# Learned estimates of DFT results for materials that may not exist

When WRu2Ir in Cmcm is calculated with ML-r²SCAN, the bulk modulus is 350 GPa.
We ran ML-r²SCAN on Pr₅Tl₃ in I4/m and found that its bulk modulus is 46.9 GPa.
When TbIrPb in P-62m is calculated with ML-r²SCAN, the bulk modulus is 118 GPa.
When Rb₂Pd₃Se₄ in Fmmm is calculated with ML-r²SCAN, the bulk modulus is 21.1 GPa.